Values estimated by a neural network for real and hypothetical materials:

| crystal | functional | remark | electron barrier [eV] |
|---|---|---|---|
| Pd(110)/ML SnS junction | ML-r²SCAN+rVV10 with HSE06 band edges | this method failed a lab check | 0.95 |
| monolayer α-In2Se3 (tetrahedral In down) on ZrN(100) | ML-r²SCAN+rVV10 with HSE06 band edges | this method failed a lab check | -0.02 |